- 1L-BiOBr in contact with Au(110): ML-r2SCAN+rVV10 unrelaxed work of separation 0.45 J/m²
- ThCaSrPo4 (#10): ML-r2SCAN+rVV10 mean lattice thermal conductivity with one isotope of each element at 300 K by the Boltzmann equation in r2SCAN 2.06 W/(m K)
- amorphous Pr0.7Ga0.3O1.5 on InAs: ML-r2SCAN with hybrid band edges (remark: a learned potential made the glass; this method failed a lab check; 4f levels left out) electron barrier 2.95 eV
- AlP/Al0.9375Ga0.0625As0.5625P0.4375 heterojunction on GaAs0.8125P0.1875(001): ML-HSE06 + spin-orbit coupling (remark: this method failed a lab check) electron barrier from the first layer into the second 0.27 eV
- AlAs0.375P0.625/GaAs heterojunction on AlAs0.5P0.5(001): ML-HSE06 + spin-orbit coupling (remark: this method failed a lab check) hole barrier from the first layer into the second -0.95 eV
- Ag2HgSnTe3S (Cm), F on Te's site: ML-DD-RSH-CAM (remark: further charges may be stable) transition level above valence band (+1/0) 0.63 eV
- In0.75Ga0.25As0.4375P0.5625/In0.5625Al0.4375Sb on GaSb(001): ML-HSE06 + spin-orbit coupling (remark: this method failed a lab check) hole barrier from the first layer into the second -0.61 eV
- Pt(111) on top of Ti-terminated Ti2SnC(0001) (211 MAX type): ML-r2SCAN+rVV10 (remark: this method failed a lab check) work of separation 6.14 J/m²
- CrScSrO4 (#62): ML-r2SCAN shear modulus 95 GPa
- ZnPt2Y2 (#15): ML-r2SCAN formation energy -1.10 eV/atom
- c-BN(001) with a TiPt8 overlayer: ML-r2SCAN interface energy 3.74 J/m²
- ZnGeTeO6 (#102): ML-r2SCAN, averaged at 300 K, over all directions mean hole mass 1.93 mₑ
- β-Al0.25In0.5Ga1.25O3/β-Al1.5Ga0.5O3 heterojunction on β-Ga2O3(010): an ML model of a dielectric-dependent hybrid + spin-orbit coupling (remark: this method failed a lab check) hole barrier from the first layer into the second 0.28 eV
- melt-quenched amorphous Si31.4B2.4O66.3: ML-r2SCAN+rVV10 (remark: a learned potential made the glass) density 2.17 g/cm³
- (100)-oriented Rh2Pd2In2ZrMg2 surface (#81): an ML model of the study of adsorption in HSE06 (starting from r2SCAN's structures) adsorption energy of H by HSE06 -0.59 eV
- Cu2CoLa6 (#14), neutral La monovacancy (V(La)), La-rich: ML-r2SCAN formation energy 1.53 eV
- Os3Al/amorphous ZrO2 interface, with 2 O/nm² at the interface: ML-r2SCAN (remark: a learned potential made the glass) unrelaxed work of separation 2.90 J/m²
- Ti(0001) on top of MgGa2O4(001) (spinel type): ML-r2SCAN+rVV10 (remark: this method failed a lab check) work of separation 2.60 J/m²
- KTaO3/SrSnO3 heterojunction on SrTiO3(001): an ML model of a dielectric-dependent hybrid + spin-orbit coupling (remark: this method failed a lab check) hole barrier from the first layer into the second 0.40 eV
- VIr2 (I4/mmm), (110) surface: ML-r2SCAN+rVV10 work function 4.98 eV
- Hg0.5625Zn0.4375S/GaAs heterojunction on GaAs(001): ML-HSE06 + spin-orbit coupling (remark: this method failed a lab check) electron barrier from the first layer into the second 0.83 eV
- C7H11O15S2Sc3 (#2), Sc monovacancy (V(Sc)), Δμ at the growth limit of lowest defect ΔHf: ML-r2SCAN with HSE06 band edges (remark: further charges may be stable) formation energy with Fermi level in mid gap 3.56 eV
- TiSc3ZrS7 (#44): ML-r2SCAN formation energy -2.02 eV/atom
- V3Pt/amorphous HfO2 interface: ML-r2SCAN (remark: a learned potential made the glass) unrelaxed work of separation 3.18 J/m²
- Cmcm ZrSi2(010) on top of Ia-3 Y2O3(110): ML-r2SCAN+rVV10 with HSE06 band edges (remark: this method failed a lab check) electron barrier 1.27 eV
- NiZnLa2S5 (#26): ML-r2SCAN+rVV10 mean electron effective mass 1.51 m_e
- P-3m1 CaMg2As2(10-11) on I-42d AgGaS2(101): ML-r2SCAN+rVV10 (remark: this method failed a lab check) work of separation 0.76 J/m²
- melt-quenched amorphous AlGeSe (atomic ratio Al:Ge:Se = 33:6:61): ML-r2SCAN+rVV10 (remark: a learned potential made the glass) density 3.92 g/cm³
- Al0.375Ga0.625As0.4375P0.5625/GaAs0.8125P0.1875 heterojunction on GaAs(001): ML-HSE06 + spin-orbit coupling (remark: this method failed a lab check) hole barrier from the first layer into the second -0.33 eV
- Os2Ba3O9 (#166): ML-r2SCAN estimated band gap 0.00 eV
- melt-quenched amorphous InGaSe (atomic ratio In:Ga:Se = 34:8:58): ML-r2SCAN with HSE06's shift (remark: a learned potential made the glass; this method failed a lab check) estimated Tauc gap 1.25 eV
- (0001)-oriented Th2RbAs3 surface (#164): ML-r2SCAN+rVV10 ionization energy 1.57 eV